Q: What does ML-r²SCAN+rVV10 with HSE06 band edges give for HfO2(010) [Pbca] grown on NaMgAs(001)?
A: The ΔE_c (HfO2 relative to NaMgAs) is 0.28 eV.

Q: What does ML-r²SCAN+rVV10 with HSE06 band edges give for BaS(100) grown on MgTa2O6(100)?
A: The ΔE_c (BaS relative to MgTa2O6) is 1.05 eV.

Q: What does ML-r²SCAN+rVV10 with HSE06 band edges give for P63mc MgTe(11-20) on F-43m NdPdBi(100) (remark: 4f levels left out)?
A: The ΔE_c (MgTe relative to NdPdBi) is 0.88 eV.

Q: What does ML-r²SCAN+rVV10 with HSE06 band edges give for R-3c AlF3(10-11) on Pbam Bi2Al4O9(100), fit 2?
A: The ΔE_c (AlF3 relative to Bi2Al4O9) is 0.44 eV.

Q: What does ML-r²SCAN+rVV10 with HSE06 band edges give for NiF2(100) grown on Ge(100), coincidence cell 4?
A: The ΔE_c (NiF2 relative to Ge) is 1.57 eV.

Q: What does ML-r²SCAN+rVV10 with HSE06 band edges give for R-3m Ca2PI(10-14) on Cmcm SnSe(010), fit 2?
A: The ΔE_c (Ca2PI relative to SnSe) is 1.23 eV.

Q: What does ML-r²SCAN+rVV10 with HSE06 band edges give for Fm-3m CaF2(111) on P42/mmc PtS(110)?
A: The ΔE_c (CaF2 relative to PtS) is 3.41 eV.

Task: estimate the ML-r²SCAN+rVV10 with HSE06 band edges result for MgGeAs2(100) grown on SiGe(110).
Answer: ΔE_c (MgGeAs2 relative to SiGe) -0.03 eV

Task: estimate the ML-r²SCAN+rVV10 with HSE06 band edges result for cubic SrZrO3(110) grown on SrTa2O6(100).
Answer: ΔE_c (SrZrO3 relative to SrTa2O6) 0.72 eV

Task: estimate the ML-r²SCAN+rVV10 with HSE06 band edges result for Ag2O3(010) grown on NaNO3(11-20).
Answer: ΔE_c (Ag2O3 relative to NaNO3) -2.39 eV

Task: estimate the ML-r²SCAN+rVV10 with HSE06 band edges result for BaMg2Bi2(0001) grown on SrTiO3(110).
Answer: ΔE_c (BaMg2Bi2 relative to SrTiO3) 0.81 eV

Task: estimate the ML-r²SCAN+rVV10 with HSE06 band edges result for P-62m SrP(10-10) on R-3m MgAl2Se4(0001).
Answer: ΔE_c (SrP relative to MgAl2Se4) 0.78 eV

Task: estimate the ML-r²SCAN+rVV10 with HSE06 band edges result for Cu2CdSnS4(103) grown on 4H SiC(11-20).
Answer: ΔE_c (Cu2CdSnS4 relative to SiC) -1.28 eV

Q: What does ML-r²SCAN+rVV10 with HSE06 band edges give for Ca2SnO4(101) grown on cubic PbTiO3(110)?
A: The ΔE_c (Ca2SnO4 relative to PbTiO3) is 0.82 eV.

Q: What does ML-r²SCAN+rVV10 with HSE06 band edges give for Pmn21 Ag3PS4(010) on R3m MoS2(0001)?
A: The ΔE_c (Ag3PS4 relative to MoS2) is 0.53 eV.

Task: estimate the ML-r²SCAN+rVV10 with HSE06 band edges result for SrF2(110) grown on TaRuSb(100).
Answer: ΔE_c (SrF2 relative to TaRuSb) 2.04 eV

Task: estimate the ML-r²SCAN+rVV10 with HSE06 band edges result for R-3m SrZrN2(10-14) on R-3m LiRhO2(10-14).
Answer: ΔE_c (SrZrN2 relative to LiRhO2) -1.66 eV

Task: estimate the ML-r²SCAN+rVV10 with HSE06 band edges result for CaSc2O4(001) grown on TmN(100), coincidence cell 2 (remark: 4f levels left out).
Answer: ΔE_c (CaSc2O4 relative to TmN) 1.54 eV

Q: What does ML-r²SCAN+rVV10 with HSE06 band edges give for GeS2(001) grown on MgO(100)?
A: The ΔE_c (GeS2 relative to MgO) is -4.11 eV.

Q: What does ML-r²SCAN+rVV10 with HSE06 band edges give for GaP(110) grown on ZnO(11-20)?
A: The ΔE_c (GaP relative to ZnO) is 1.35 eV.

Task: estimate the ML-r²SCAN+rVV10 with HSE06 band edges result for CaTiO3(010) grown on GaAs(110).
Answer: ΔE_c (CaTiO3 relative to GaAs) -0.49 eV

Task: estimate the ML-r²SCAN+rVV10 with HSE06 band edges result for Ge(110) grown on CuGaS2(101).
Answer: ΔE_c (Ge relative to CuGaS2) -0.45 eV

Task: estimate the ML-r²SCAN+rVV10 with HSE06 band edges result for Y2MoO6(100) grown on Ba2ZnSb2(010), coincidence cell 2.
Answer: ΔE_c (Y2MoO6 relative to Ba2ZnSb2) -0.24 eV

Q: What does ML-r²SCAN+rVV10 with HSE06 band edges give for Ia-3 Gd2O3(110) on I-42d ZnGeAs2(100) (remark: 4f levels left out)?
A: The ΔE_c (Gd2O3 relative to ZnGeAs2) is 1.23 eV.